ML-DFT (r2SCAN) predicts that the (201) surface plane of Ti₂PdSi₂ [No. 127] has a vacuum work function of 4.48 eV.

ML-DFT (r2SCAN) predicts that the (10-13) surface of RhCuSn2 [P-3m1] has a vacuum work function of 4.43 eV.